{"formula": "amorphous Sc0.6In0.4O1.5 on monolayer MoS2", "xc": "ML-r²SCAN with hybrid band edges", "remark": "a learned potential made the glass; this method failed a lab check", "conduction band offset (Sc₀.₆In₀.₄O₁.₅ relative to MoS₂) [eV]": 1.29}
{"formula": "amorphous Hf0.9Si0.1O2 on 4H-SiC", "xc": "ML-r²SCAN with hybrid band edges", "remark": "a learned potential made the glass; this method failed a lab check", "conduction band offset (Hf₀.₉Si₀.₁O₂ relative to 4H-SiC) [eV]": 1.08}
{"formula": "GaN–a-Sm₀.₉Nd₀.₁O₁.₀₉N₀.₂₇ interface", "xc": "ML-r²SCAN with hybrid band edges", "remark": "a learned potential made the glass; this method failed a lab check; 4f levels left out", "conduction band offset (Sm₀.₉Nd₀.₁O₁.₀₉N₀.₂₇ relative to GaN) [eV]": 0.84}
{"formula": "Si–a-Si₀.₇Y₀.₃O₁.₈₅ interface", "xc": "ML-r²SCAN with hybrid band edges", "remark": "a learned potential made the glass; this method failed a lab check", "conduction band offset (Si₀.₇Y₀.₃O₁.₈₅ relative to Si) [eV]": 2.38}
{"formula": "4H-SiC–a-Nb₀.₉La₀.₁O₂.₄ interface", "xc": "ML-r²SCAN with hybrid band edges", "remark": "a learned potential made the glass; this method failed a lab check", "conduction band offset (Nb₀.₉La₀.₁O₂.₄ relative to 4H-SiC) [eV]": -0.16}
{"formula": "Si–a-Be₀.₅Si₀.₅O₀.₃₃N₀.₇₈ interface", "xc": "ML-r²SCAN with hybrid band edges", "remark": "a learned potential made the glass; this method failed a lab check", "conduction band offset (Be₀.₅Si₀.₅O₀.₃₃N₀.₇₈ relative to Si) [eV]": 2.01}
{"formula": "amorphous InYO3 on monolayer MoS2", "xc": "ML-r²SCAN with hybrid band edges", "remark": "a learned potential made the glass; this method failed a lab check", "conduction band offset (InYO₃ relative to MoS₂) [eV]": 1.19}
{"formula": "amorphous Ti1O1.22N0.52 on monolayer WSe2", "xc": "ML-r²SCAN with hybrid band edges", "remark": "a learned potential made the glass; this method failed a lab check", "conduction band offset (Ti₁O₁.₂₂N₀.₅₂ relative to WSe₂) [eV]": -0.33}
{"formula": "GaSb–a-Ga₀.₈La₀.₂O₁.₅ interface", "xc": "ML-r²SCAN with hybrid band edges", "remark": "a learned potential made the glass; this method failed a lab check", "conduction band offset (Ga₀.₈La₀.₂O₁.₅ relative to GaSb) [eV]": 0.70}
{"formula": "Si–a-Sc₀.₈Ba₀.₂O₁.₄ interface", "xc": "ML-r²SCAN with hybrid band edges", "remark": "a learned potential made the glass; this method failed a lab check", "conduction band offset (Sc₀.₈Ba₀.₂O₁.₄ relative to Si) [eV]": 1.64}
{"formula": "GaN–a-GeO₁.₂₂N₀.₅₂ interface", "xc": "ML-r²SCAN with hybrid band edges", "remark": "a learned potential made the glass; this method failed a lab check", "conduction band offset (Ge₁O₁.₂₂N₀.₅₂ relative to GaN) [eV]": 0.66}
{"formula": "InGaP₂–a-ZrO₂ interface", "xc": "ML-r²SCAN with hybrid band edges", "remark": "a learned potential made the glass; this method failed a lab check", "conduction band offset (ZrO₂ relative to InGaP₂) [eV]": 1.41}